Compound	Theory	Remark	Young's modulus [GPa]
melt-quenched amorphous ZrAlPO$_{x}$ (Zr:Al:P = 67:29:4)	ML-r2SCAN+rVV10	a learned potential made the glass	138
melt-quenched amorphous B–C–N (44 at.% B, 8 at.% C and 48 at.% N, 2.961 g/cm3)	ML-r2SCAN+rVV10	a learned potential made the glass	450